Estimates, from a fitted model

# ML-estimated band gap [electron volts]; ML-estimated bulk modulus [GPa]
NbLiSe2O7, 3.80 39
K2Al2N2O7, 4.19 34
GePbS2 (Pnma), 1.32 40
CsBe4Cr5Te12, 0.47 33
DyYbO3, 4.40 160
InBiS3, 1.39 44
CoGa2S4 (cobalt thiogallate), 1.91 43
Ba3GaSb3, 0.65 31
InHgGeS4, 2.55 36
FeF2.4Cl0.6, 3.03 22
RbSe4As3, 1.75 17
LiNb0.85P0.15O3, 3.86 110
Tl2SiO2Se, 2.19 26
Sr2SnTe2S2, 1.30 33
CdPSe2.25Te0.75, 2.02 31
NiAsP, 0.52 120
NaNiC1.2O0.8, 1.32 48
Gd2Hf1.81Ce0.19O7 (Fd-3m), 4.70 170
CsTl0.855In0.045Cl3, 2.46 16
Mn0.94Zn0.06F2, 8.93 90
Tm2Te0.6O2.4, 2.35 110
Ho3AlMnS7, 2.20 71
Y3TmNi4Sb4, 0.12 100
Ag3As0.63Sb0.37S3, 1.95 29